Surrogate-model predictions

When hexagonal Ru (0001) deposited on rhombohedral Ni₃Se₂ (011̄2) is calculated with surrogate r2SCAN+rVV10, the work of separation is 2.66 J/m².
We ran surrogate r2SCAN+rVV10 on cubic perovskite KMgH₃ (110) deposited on cubic K₂O (111) and found that its work of separation is 0.27 J/m².
We ran surrogate r2SCAN+rVV10 on hexagonal PdTe (0001) deposited on cubic Cs₂SnCl₆ (100) (remark: this method failed a lab check: work of separation) and found that its work of separation is 0.15 J/m².
We ran surrogate r2SCAN+rVV10 on the rutile-structured MgF₂ (100)–Mo (110) interface (remark: this method failed a lab check: a work of adhesion's change between two substrates) and found that its work of separation is 0.62 J/m².
When R-3m PtCoO2(11-20) on P63/mmc Mo2GaC(10-12) is calculated with surrogate r2SCAN+rVV10, the work of separation is 2.82 J/m².
When the Ga₂O₃ (010) (β-gallia type)–Mg (0001) interface is calculated with surrogate r2SCAN+rVV10 (remark: this method failed a lab check: a work of adhesion's change between two substrates), the work of separation is 2.5 J/m².
We ran surrogate r2SCAN+rVV10 on trigonal Ag₂F (011̄1) deposited on monoclinic In₂Ge₂O₇ (010) (remark: this method failed a lab check: work of separation) and found that its work of separation is 1.28 J/m².
When hexagonal SrAgP (101̄0) deposited on pyrite-type PtAs₂ (100) is calculated with surrogate r2SCAN+rVV10, the work of separation is 1.02 J/m².
We ran surrogate r2SCAN+rVV10 on I4/mcm Mo5Ge3(101) on Fm-3m Al(111) and found that its work of separation is 3.01 J/m².
We ran surrogate r2SCAN+rVV10 on Pm-3m FeCo(110) on Fd-3m ZnGa2O4(110) (remark: this method failed a lab check: work of separation) and found that its work of separation is 1.86 J/m².
We ran surrogate r2SCAN+rVV10 on orthorhombic BaI₂ (100) deposited on rhombohedral NdAlO₃ (011̄2) and found that its work of separation is 0.88 J/m².
When P21/c As2Se3(010) on Pm-3m UO3(110) is calculated with surrogate r2SCAN+rVV10, the work of separation is 0.37 J/m².
We ran surrogate r2SCAN+rVV10 on tetragonal Hf₅Te₄ (110) deposited on hexagonal LiO (101̄2) (remark: this method failed a lab check: work of separation) and found that its work of separation is 3.13 J/m².
We ran surrogate r2SCAN+rVV10 on AgMg(110) on CaTiO3(100) (orthorhombic perovskite structure) (remark: this method failed a lab check: a work of adhesion's change between two substrates) and found that its work of separation is 1.05 J/m².
When R-3m NaHoS2(10-14) on P4/nmm PrOCl(001) is calculated with surrogate r2SCAN+rVV10, the work of separation is 0.76 J/m².
When hexagonal ZrNi₃ (101̄0) deposited on inverse perovskite Ti₃InN (100) is calculated with surrogate r2SCAN+rVV10, the work of separation is 4.07 J/m².